Estimates, from a fitted model

Columns: ML-estimated thermal conductivity [W/(m K)]; ML-estimated Debye temperature [kelvin]; ML-estimated enthalpy of formation from the elements [eV atom⁻¹]
NaAg8.8Li0.2Te5 0.22 141 -0.24
RbYb(WO4)2 3.0 336 -2.76
Pb0.93Sr0.07Se 1.3 172 -0.59
Cu0.52Sr0.48F2 2.3 359 -3.01
CePtP 2.6 250 -1.44
Ti0.06Mn0.94I 1.3 155 -0.51
Y2Pb4O7 2.2 225 -2.13
Sr4HoAl3O10 1.6 455 -3.43
NdFeSbO 3.2 279 -1.77
Li2CdSnS2Se2 2.6 238 -0.94
Fd-3m CuCr1.69Sn0.31S4 1.8 327 -0.76
Si4SnO10 5.2 562 -2.87
Fm-3m Ca0.4Sr0.6F2 4.1 409 -4.22
P21/c RbTl3S2 0.64 117 -0.60
ZnGa2GeSe6 1.6 242 -0.68
NbH5 16 398 0.05
Cl9Co2S6 2.0 167 -0.56
Ag3BSe3 0.38 131 -0.13
RbMgBi 2.6 187 -0.56
HfTl3PSe5 0.38 133 -0.65
Ca2Mg0.97Zn0.03P2 2.8 411 -1.21
In0.9Al0.1As 7.8 250 -0.32
HfTeS 3.1 193 -1.37
Ba0.34La1.66ZnO4 1.7 387 -3.13